Estimates for ideal, clean interfaces

At the ML-predicted r2SCAN+rVV10 level, Pm-3m SrMg(110) on Fm-3m Xe(110) (remark: this method failed a lab check: work of separation) shows a work of separation of 0.15 J/m². According to ML-predicted r2SCAN+rVV10, Fd3̄m YIr₂(110)/Pm3̄n Cr₃Si(100) has a work of separation of 4.54 J/m². At the ML-predicted r2SCAN+rVV10 level, P6₃/mmc Nb₂AlC(0001)/P6₃mc BeO(0001)A (remark: this method failed a lab check: work of separation) shows a work of separation of 2.99 J/m². At the ML-predicted r2SCAN+rVV10 level, Fm3̄m La(111)/Pmc2₁ InGaN₂(010) [wurtzite (10-10)] (remark: this method failed a lab check: work of separation) shows a work of separation of 3.08 J/m². At the ML-predicted r2SCAN+rVV10 level, I4/mmm TiH₂(101)/P6₃mc GaN(101̄0) (remark: this method failed a lab check: work of separation) shows a work of separation of 2.53 J/m². At the ML-predicted r2SCAN+rVV10 level, CuZn(110) on B-ended HfB2(0001) (aluminium diboride structure) (remark: this method has passed no lab check, and failed one on pairs that react) shows a work of separation of 3.44 J/m². At the ML-predicted r2SCAN+rVV10 level, CuPd(110) on rock salt-type HfN(110) (remark: this method has passed no lab check, and failed one on pairs that react) shows a work of separation of 3.69 J/m². According to ML-predicted r2SCAN+rVV10, P-31m Ta2N(11-2-1) on P6/mmm La10Si8O3(10-10) has a work of separation of 2.5 J/m². According to ML-predicted r2SCAN+rVV10, R3̄m PdCoO₂(011̄2)/C2/m TiO(201̄) has a work of separation of 3.22 J/m². At the ML-predicted r2SCAN+rVV10 level, Pm3̄m Ti₃InN(110)/C2/m CuAl(001) shows a work of separation of 3.7 J/m². At the ML-predicted r2SCAN+rVV10 level, Al₃Sc(111) on rhombohedral perovskite-type LaAlO₃(101̄0) (remark: this method failed a lab check: a work of adhesion's change between two substrates) shows a work of separation of 1.29 J/m². According to ML-predicted r2SCAN+rVV10, Pnma LaFeO₃(100)/Pnma SrTa₂O₆(100) has a work of separation of 2.62 J/m². According to ML-predicted r2SCAN+rVV10, Fm-3m NaCl(100) on I41/a SrZnF4(001) has a work of separation of 0.66 J/m². At the ML-predicted r2SCAN+rVV10 level, P6/mmm NbB₂(101̄1)/P6₃/mmc WSe₂(0001) (remark: this method failed a lab check: work of separation) shows a work of separation of 0.6 J/m². According to ML-predicted r2SCAN+rVV10, Ir(001) on K-terminated cubic perovskite-type KMgF₃(001) (remark: this method failed a lab check: a work of adhesion's change between two substrates) has a work of separation of 0.42 J/m². At the ML-predicted r2SCAN+rVV10 level, Ag(001) on rhenium diboride-type ReB₂(101̄0) (remark: this method has passed no lab check, and failed one on pairs that react) shows a work of separation of 2.98 J/m².